Machine-learning estimates, not calculations

bulk hexagonal BN, complex of Mg in place of one B atom and substitutional Ti on the B sublattice / ML-predicted HSE06 / pair binding energy at total charge 0: 1.7 eV
wurtzite ZnO [P63mc], Hf on Zn's site next to Si on Zn's site / surrogate HSE06 (remark: shallow levels aren't counted) / transition level above valence band (+4/+3): 2.14 eV
Hf0.5Zr0.5O2 in hafnia's polar orthorhombic form, with Hf and Zr in alternate (001) planes, nearest-neighbour configuration of interstitial O and a vacancy on the Zr sublattice / ML-HSE06 (remark: shallow levels aren't counted) / position of the +2/0 level above the VBM: 1.04 eV
3C-SiC, nearest-neighbor pair of a N interstitial and a Be_C substitution / ML-predicted HSE06 / binding energy (positive if they attract) (Be_C(+1) + N_i(+2) → Be_C–N_i(+3)): 3.46 eV
diamond cubic silicon [Fd-3m], vanadium interstitial neighboring a Co interstitial / surrogate HSE (remark: shallow levels aren't counted) / trap depth Ec − Et (+2/+1): 0.69 eV
rutile SnO2, F on O's site next to Mg on Sn's site / surrogate HSE06 / binding energy (positive if they attract) (Fermi level at mid-gap): 1.47 eV
wurtzite BeO, diffusing N interstitials [+1] / ML-predicted r2SCAN / hopping barrier for long-range diffusion: 2.06 eV
ZrO2 [P42/nmc], S migration by the vacancy mechanism, tetragonal, on O's site, paired with a vacancy of O, charge 0 / ML-estimated r2SCAN / migration barrier: 3.38 eV
hexagonal GaN, Mn_Ga-Re_Ga pair / estimated HSE06 / binding energy with pair and constituents neutral: 1.88 eV
α-quartz SiO2, Ge substituting for Si paired with a Sr_Si substitution / estimated HSE06 / binding energy of the -1 complex: 0.22 eV
m-HfO2, interstitial C and W occupying one Hf site on neighbouring sites / surrogate HSE06 / fixed-charge binding energy for W_Hf(0) + C_i(-1) → W_Hf–C_i(-1): 1.44 eV
θ-Al2O3 [C2/m], single Ca atom replacing Al and the C interstitial on neighbouring sites / surrogate HSE06 / binding energy (positive if they attract) (Fermi level at mid-gap): 0.82 eV
2H-MoS2 [P63/mmc], Mo vacancy and the I_S substitutional defect side by side / estimated HSE06 (remark: shallow levels aren't counted) / 0/-1 charge-state transition energy above the VBM: 0.37 eV
wurtzite AlN, nearest-neighbour configuration of Zn at a site normally held by Al and one N atom in an interstitial position / ML-HSE06 (remark: shallow levels aren't counted) / transition level above valence band (-2/-4): 5.42 eV
zinc-blende GaAs, O_As-Cl_i complex / surrogate HSE06 / binding energy (positive if they attract) (O_As(+1) + Cl_i(+1) → O_As–Cl_i(+2)): 0.68 eV
bixbyite In2O3 [Ia-3], nearest-neighbor pair of a Ca_In substitution and an Al atom occupying an In site / ML-estimated HSE06 / binding energy associated with Al_In(+1) + Ca_In(+1) → Al_In–Ca_In(+2): 0.31 eV
hexagonal GeO2, boron in place of one germanium atom next to hafnium on the germanium site / ML-predicted HSE06 / binding energy for all-neutral constituents: 0.54 eV
zinc-blende SiGe [F-43m], first-neighbour pair formed by substitutional Mg on the Si site and a vacant Si site, an ordered alloy / ML-estimated HSE06 / binding energy of the +1 complex: 0.98 eV
zinc-blende InP, substitutional Sc on the In site and F on the P sublattice side by side / ML-predicted HSE06 (remark: shallow levels aren't counted) / transition level above valence band (+1/0): 0.94 eV
rutile TiO2, Lu substituting for Ti paired with a H atom at an interstitial site / ML-HSE06 / Fermi-level-dependent binding energy at the host's own trapped hole's level: -0.07 eV